Surrogate-model predictions

2H-MoS2 (space group P6_3/mmc), pair made of substitutional N on the S site and a Mo-site vacancy; ML-predicted HSE (remark: shallow levels aren't counted); (3-/2-) triple acceptor level above the valence band 1.27 eV
wurtzite GaN (space group P6_3mc), pair made of substitutional Y on the Ga site and a Ga interstitial; ML-estimated HSE (remark: shallow levels aren't counted); (+/3+) transition level above the valence band 2.32 eV